formula; theory; remark; work of separation W_sep [J m⁻²]
ScPSe4 bilayer; ML-r2SCAN+rVV10; this method failed a lab check; 0.25
bilayer PbBi2Se4; ML-r2SCAN+rVV10; this method failed a lab check; 0.29
Tl2SiSe4 bilayer; ML-r2SCAN+rVV10; this method failed a lab check; 0.31
Zr5P2Te4 bilayer; ML-r2SCAN+rVV10; this method failed a lab check; 0.38
TaFeTe5 bilayer; ML-r2SCAN+rVV10; this method failed a lab check; 0.35
Nb2PdS6 bilayer; ML-r2SCAN+rVV10; this method failed a lab check; 0.35
bilayer YAgP2Se6; ML-r2SCAN+rVV10; this method failed a lab check; 0.25
Mg(OH)2 bilayer; ML-r2SCAN+rVV10; this method failed a lab check; 0.55
Nb2CuF12 bilayer; ML-r2SCAN+rVV10; this method failed a lab check; 0.29
InIrTe3 bilayer; ML-r2SCAN+rVV10; this method failed a lab check; 0.40
LuOI bilayer; ML-r2SCAN+rVV10; this method failed a lab check; 0.26
TiMnSe4 bilayer; ML-r2SCAN+rVV10; this method failed a lab check; 0.33